# Output of a DFT surrogate for known or invented materials

With ML-r2SCAN+rVV10, we obtain for rock-salt NdS(100)/orthorhombic PdGe(111) (remark: this method failed a lab check) an ideal work of separation of 1.81 J/m².
With ML-r2SCAN+rVV10, we obtain for P63/mmc Pt2Si3(10-10) on Pmn21 Cu2HgSiS4(110) (remark: this method failed a lab check) an ideal work of separation of 0.95 J/m².
With ML-r2SCAN+rVV10, we obtain for hexagonal WC(10-10)/stannite Cu₂CdGeTe₄(001) (remark: this method failed a lab check) an ideal work of separation of 0.99 J/m².
Calculations on cubic MgTe₂(100)/orthorhombic BaCl₂(100) with ML-r2SCAN+rVV10 (remark: this method failed a lab check) yield an ideal work of separation of 0.44 J/m².
Calculations on P4/nmm LaOF(100) on F-43m ZnSe(110) with ML-r2SCAN+rVV10 (remark: this method failed a lab check) yield an ideal work of separation of 1.16 J/m².
With ML-r2SCAN+rVV10, we obtain for P4/nmm SrTiN2(001) on P41212 TeO2(100) (remark: this method failed a lab check) an ideal work of separation of 1.18 J/m².
With ML-r2SCAN+rVV10, we obtain for cubic BAs(100)/orthorhombic Bi₂TeO₅(100) (remark: this method failed a lab check) an ideal work of separation of 1.57 J/m².
Calculations on orthorhombic GeS(100)/cubic TiN(100) with ML-r2SCAN+rVV10 (remark: this method failed a lab check) yield an ideal work of separation of 0.75 J/m².
With ML-r2SCAN+rVV10, we obtain for tetragonal ZrS(001)/monoclinic XeF₄(10-2) (remark: this method failed a lab check) an ideal work of separation of 4.15 J/m².
With ML-r2SCAN+rVV10, we obtain for monoclinic Pb₂O₃(10-1)/orthorhombic Sr₃GeO(100) (remark: this method failed a lab check) an ideal work of separation of 2.32 J/m².
With ML-r2SCAN+rVV10, we obtain for body-centered tetragonal In(001)/cubic YPt₃(111) (remark: this method failed a lab check) an ideal work of separation of 2.55 J/m².
With ML-r2SCAN+rVV10, we obtain for tetragonal NbTe₄(100)/tetragonal ZnF₂(100) (remark: this method failed a lab check) an ideal work of separation of 0.28 J/m².
Calculations on chalcopyrite CaGeN₂(100)/rhombohedral AgInO₂(01-12) with ML-r2SCAN+rVV10 (remark: this method failed a lab check) yield an ideal work of separation of 1.87 J/m².
Calculations on I4/mmm TaNi2(112) on Cmc21 MoP2(021) with ML-r2SCAN+rVV10 (remark: this method failed a lab check) yield an ideal work of separation of 3.94 J/m².
Calculations on cubic NaF(100)/perovskite YScO₃(001) with ML-r2SCAN+rVV10 (remark: this method failed a lab check) yield an ideal work of separation of 0.70 J/m².
Calculations on hcp Er(0001)/cubic CdTe(110), coincidence cell 3 with ML-r2SCAN+rVV10 (remark: this method failed a lab check) yield an ideal work of separation of 1.77 J/m².